Estimates, from a fitted model

For each compound: ML-estimated bulk modulus [GPa]; ML-estimated thermal conductivity [W/(m K)]; ML-estimated Debye temperature [K]
Ni₂Al₃Y, 120 28.5 490
Pd₆C₆, 170 26.4 352
Pd₀.₈Rh₀.₂, 190 61 302
Al13P, 77 59 449
PdTiSe₄, 42 4.27 213
Ti₃Ge, 120 12.5 375
CuLiN, 80 10.7 449
Mn₃I, 45 2.82 225